Output of a DFT surrogate

MgLa on InP(110) by ML-r²SCAN with HSE06 band edges (remark: this method failed a lab check) -> electron barrier 0.2 eV
C$_{14}$H$_{15}$N$_3$O (No. 4) by ML-r²SCAN+rVV10 -> electron effective mass 6 m_e
melt-quenched amorphous Sn–Si–Zn–O (26.7 at.% Sn, 5.7 at.% Si, 1.4 at.% Zn and 66.2 at.% O) by ML-r²SCAN+rVV10 (remark: a learned potential made the glass) -> density 5.8 g/cm³
Pmn21 Cu2MgSiS4(110) on Fm-3m LiCl(100) by ML-r²SCAN+rVV10 with HSE06 band edges -> valence offset (film less substrate) 2.7 eV
In0.625Ga0.375As0.6875P0.3125/Ge on AlAs(110) by ML-HSE06+SOC (remark: this method failed a lab check) -> electron barrier from the first layer into the second 0.2 eV
AgCu$_2$AsS$_4$ (No. 121), Si incorporated on the As sublattice by ML-HSE06 (remark: further charges may be stable) -> transition level above valence band (+1/0) 0.0 eV
tin (No. 141), dilute Cu impurity by ML-r²SCAN -> heat of solution from its element 0.7 eV
Ga$_3$ZrI$_7$ (No. 160) by ML-r²SCAN -> hole mass 0.9 m_e
F solute in Co at 550 K by ML-r²SCAN -> free energy of segregation to grain boundaries -1.3 eV
BTe$_3$SeO$_7$F$_7$ (No. 38), temperature: 300 K by ML-r²SCAN -> isotopically pure lattice thermal conductivity 0.9 W/(m K)
melt-quenched amorphous La–Ta–Hf–O (28.1 at.% La, 5.9 at.% Ta, 3 at.% Hf and 63 at.% O) by ML-r²SCAN (remark: a learned potential made the glass) -> static dielectric constant 25
melt-quenched amorphous Ta–Si–Sc–O (17.3 at.% Ta, 11.1 at.% Si, 2.5 at.% Sc and 69.1 at.% O) by ML-r²SCAN (remark: a learned potential made the glass) -> formation energy -3.0 eV/atom
α-In$_2$Se$_3$ monolayer (octahedral indium down) contacted by titanium(0001) by ML-r²SCAN+rVV10 with HSE06 band edges (remark: this method failed a lab check) -> electron barrier 0.5 eV
gold(II) sulfate (No. 15), (001) face by ML-r²SCAN -> surface energy 0.4 J/m2
Ti$_2$Pd$_3$ contact on zinc telluride (110) by ML-r²SCAN with HSE06 band edges (remark: this method failed a lab check) -> electron barrier 1.0 eV
K$_{0.5}$Ag$_{0.5}$TaO$_3$/Ba$_{0.5}$Sr$_{0.5}$ZrO$_3$ on SrTiO$_3$(001) by an ML model of a dielectric-dependent hybrid+SOC (remark: this method failed a lab check) -> electron barrier from the first layer into the second 1.4 eV